Surrogate-model predictions

Q: What does ML-r²SCAN+rVV10 give for Pm-3m LuPd(110) on P21/m TiS3(10-1) (remark: this method failed a lab check: work of separation)?
A: The work of separation is 2.46 J/m².

Task: estimate the ML-r²SCAN+rVV10 result for Pnnm CrB4(100) on I4/mcm Zr2Ni(101).
Answer: work of separation 5.18 J/m²

Task: estimate the ML-r²SCAN+rVV10 result for Fe(100) grown on ZnSe2(100) (remark: this method failed a lab check: work of separation).
Answer: work of separation 2.34 J/m²

Q: What does ML-r²SCAN+rVV10 give for YCuS2(100) grown on TlAsS2(001)?
A: The work of separation is 0.44 J/m².